formula, symmetry, functional, bulk modulus [GPa]
B4 Cu1 Dy2 O10, "P21/c, No. 14", ML-DFT (r2SCAN), 202